Estimates for ideal, clean interfaces

With ML-estimated r2SCAN+rVV10, we obtain for P63/mmc Ti3SiC2(0001) on P-3c1 Mg4Ta2O9(0001) (remark: this method failed a lab check: work of separation) a separation work of 2.65 J/m^2.
With ML-estimated r2SCAN+rVV10, we obtain for Fm-3m Al(111) on P6/mmm ThIr5(0001) a separation work of 5.53 J/m^2.